Estimated by a model fitted to DFT

With surrogate HSE06 hybrid DFT, we obtain for C on Hf's site next to Se on O's site in HfO2 (space group Pca21) (remark: shallow levels aren't counted) an E(4−/5−) - E$_{VBM}$ of 5.84 eV.